Estimates for ideal, clean interfaces

compound, theory, remark, work of separation [J/m²]
orthorhombic InS(101) deposited on tetragonal MgGeAs₂(100), ML-estimated r²SCAN+rVV10, -, 0.77
cubic InTe(100) deposited on orthorhombic BeO₂H₂(001), ML-estimated r²SCAN+rVV10, this method failed a lab check: work of separation, 0.43